Estimates from a network trained on simulations for known or invented materials (not calculations):

La₁₃Si₃ in Amm2, no. 38, neutral V(Si) defect, silicon chemical potential at its upper limit
functional: ML-r2SCAN meta-GGA
formation energy: 2.33 eV

Al2GeS2 in R3m
functional: ML-r2SCAN+rVV10
formation enthalpy: -0.79 eV/atom